Neural-network predictions for possibly hypothetical materials (not first-principles results)

ML-r2SCAN with HSE06 band edges run on Pb3ZrTi2O9 in Pmm2, Cu replacing Ti, in the growth that favours it most (remark: further charges may be stable) finished: defect formation energy with EF halfway between the VBM and CBM = 0.1 eV